# Properties predicted by machine learning for known or invented materials

formula  space group  theory  result
La4Co2IrAuO12  R-3  ML-r²SCAN+U  relative change in magnetic moment per unit volumetric strain, (dM/M)/(dV/V) 0.20
RaCuWO6  P312  ML-DFT-r2SCAN  vibrational free energy at 298 K 27 meV atom⁻¹